Estimated by a model fitted to DFT

{"formula": "bixbyite In2O3", "sg": "Ia-3", "case": "P_O-Sn_In pair", "xc": "ML-HSE06", "remark": "shallow levels aren't counted", "thermodynamic +6/+4 level above the valence band [eV]": 1.16}
{"formula": "rutile SnO2", "case": "Hf substitutional on Sn next to a vanadium interstitial defect", "xc": "ML-predicted hybrid DFT (HSE06)", "remark": "shallow levels aren't counted", "charge-state transition level (+3/+2) referenced to the VBM [eV]": 2}
{"formula": "β-Ga2O3", "case": "Fe on Ga's site next to Fe on Ga's site", "xc": "ML-HSE06", "remark": "shallow levels aren't counted", "0/-1 charge-state transition energy above the VBM [eV]": 3.83}
{"formula": "zircon-type HfSiO4", "case": "Mg on Si's site next to P on O's site", "xc": "ML-HSE06", "remark": "shallow levels aren't counted", "+2/+1 charge-state transition energy above the VBM [eV]": 2.48}
{"formula": "h-BN", "sg": "P63/mmc", "case": "vacancy on the B sublattice paired with the Ca-on-B substitution at nearest-neighbour distance", "xc": "surrogate HSE06", "remark": "shallow levels aren't counted", "transition level for 0/-1 relative to the VBM [eV]": 2.33}
{"formula": "2H-MoS2", "sg": "P63/mmc", "case": "Ga_Mo substitution paired with a Mg atom occupying a Mo site", "xc": "surrogate HSE06", "remark": "shallow levels aren't counted", "ε(0/-1) referenced to the valence band edge [eV]": 0.24}
{"formula": "monoclinic HfO2", "sg": "P21/c", "case": "N interstitial and one Hf atom in place of a host O atom on neighbouring sites", "xc": "estimated HSE06", "remark": "shallow levels aren't counted", "ε(-1/-2) referenced to the valence band edge [eV]": 4.53}
{"formula": "ZrSiO4", "sg": "I41/amd", "case": "Al at a Zr site paired with In replacing a Zr atom", "xc": "ML-estimated HSE06", "remark": "shallow levels aren't counted", "transition level above valence band (+1/0) [eV]": 0.26}
{"formula": "monoclinic ZrO2", "case": "complex of In at a Zr site and a Ni atom at an interstitial site", "xc": "surrogate HSE06", "remark": "shallow levels aren't counted", "ε(-1/-2) above the valence band maximum [eV]": 5.08}
{"formula": "α-Al2O3", "sg": "R-3c", "case": "Sc on Al's site next to a vacancy of Al", "xc": "ML-estimated HSE06", "remark": "shallow levels aren't counted", "location of ε(+2/+1) above the valence band edge [eV]": 0.6}
{"formula": "HfZrO4", "sg": "Pc", "case": "Ge on Hf's site next to Zn on Zr's site, an ordered alloy", "xc": "ML-HSE06", "remark": "shallow levels aren't counted", "+1/0 thermodynamic level (from VBM) [eV]": 0.7}
{"formula": "zinc-blende SiGe", "sg": "F-43m", "case": "C_Si-F_Si complex, an ordered alloy", "xc": "ML-predicted HSE06", "remark": "shallow levels aren't counted", "+1/0 level, VBM-referenced [eV]": 0.66}